Estimated by a model fitted to DFT

At the ML-estimated r²SCAN+rVV10 level, P21/m ZrTe3(10-1) on Pbam Ru5Si3(110) shows a work of separation of 2.6 J/m^2. At the ML-estimated r²SCAN+rVV10 level, delafossite PtCoO2(11-20) grown on orthorhombic Ca2Ge(100) (remark: this method failed a lab check: work of separation) shows a work of separation of 2.51 J/m^2. At the ML-estimated r²SCAN+rVV10 level, fcc Pb(111) grown on rhombohedral KLaO2(0001) (remark: this method failed a lab check: work of separation) shows a work of separation of 0.32 J/m^2. At the ML-estimated r²SCAN+rVV10 level, monoclinic CoGe(001) grown on cubic YMg(110) shows a work of separation of 3.28 J/m^2. At the ML-estimated r²SCAN+rVV10 level, antifluorite Ir2P(110) grown on tetragonal NbPd3(112) shows a work of separation of 3.93 J/m^2. According to ML-estimated r²SCAN+rVV10, Pnma GdGaO3(001) on P-43m Cu3TaSe4(110) has a work of separation of 0.99 J/m^2. At the ML-estimated r²SCAN+rVV10 level, cubic Pd13Te3(100) grown on cubic YNiBi(100) (remark: this method failed a lab check: work of separation) shows a work of separation of 2.5 J/m^2. At the ML-estimated r²SCAN+rVV10 level, I4/mmm Pa(110) on F-43m ZnTe(111)B (remark: this method failed a lab check: work of separation) shows a work of separation of 1.92 J/m^2. According to ML-estimated r²SCAN+rVV10, rhombohedral PtTe(0001) grown on monoclinic MgWO4(010) (remark: this method failed a lab check: work of separation) has a work of separation of 0.32 J/m^2. According to ML-estimated r²SCAN+rVV10, the Pb(111)–WO2(111) (tugarinovite type) interface (remark: this method has passed no lab check, and failed one on pairs that react) has a work of separation of 0.76 J/m^2. According to ML-estimated r²SCAN+rVV10, cubic TiN(100) grown on hexagonal Ni3N(10-11) has a work of separation of 3.21 J/m^2. According to ML-estimated r²SCAN+rVV10, P6/mmm YCu5(10-10) on Pmmn Ag3Sn(001) has a work of separation of 2.32 J/m^2. According to ML-estimated r²SCAN+rVV10, bcc Nb(110) grown on orthorhombic Sr2Ta2O7(010) (remark: this method failed a lab check: work of separation) has a work of separation of 1.49 J/m^2. At the ML-estimated r²SCAN+rVV10 level, tetragonal MoSi2(101) grown on monoclinic CuAl(10-1) shows a work of separation of 3 J/m^2. At the ML-estimated r²SCAN+rVV10 level, P43212 ZnP2(001) on I23 Bi12GeO20(100) shows a work of separation of 0.77 J/m^2. At the ML-estimated r²SCAN+rVV10 level, Pm-3m SmRh(100) on I4/mcm Mo5Ge3(100) shows a work of separation of 3.68 J/m^2.